Cmmm Ta₅B₆(010)/F-43m CdS(110) / ML-r2SCAN+rVV10 (remark: this method failed a lab check) / ideal work of separation (W_sep): 1.9 J m-2
Pnma MoO₃(100)/P6₃/mmc Mg(10-11) / ML-r2SCAN+rVV10 (remark: this method failed a lab check) / ideal work of separation (W_sep): 3.3 J m-2
R-3m PdCoO2(0001) on P-421c Pd4S(110) / ML-r2SCAN+rVV10 (remark: this method failed a lab check) / ideal work of separation (W_sep): 4.1 J m-2
I4/mcm Cr₅B₃(101)/R-3 BaSnF₆(01-12) / ML-r2SCAN+rVV10 (remark: this method failed a lab check) / ideal work of separation (W_sep): 1.5 J m-2